Surrogate-model predictions

- TiSi2(001) [Cmcm]/full-Heusler Co2FeAl(111) interface: estimated r2SCAN+rVV10 work of separation 4.26 J/m²
- face-centered cubic Pt(110)/CaCu5-type YCo5(10-10) interface: estimated r2SCAN+rVV10 work of separation 4.53 J/m²
- orthorhombic Mo2C(111)/hexagonal Zr(10-11) interface: estimated r2SCAN+rVV10 work of separation 4.47 J/m²
- tetragonal MoO2(101)/cubic YbHg(110) interface: estimated r2SCAN+rVV10 work of separation 2.71 J/m²